1. ScMgIr2 (P4/mmm), neutral magnesium vacancy, in the magnesium-rich limit: ML-DFT-r2SCAN formation energy 3.39 eV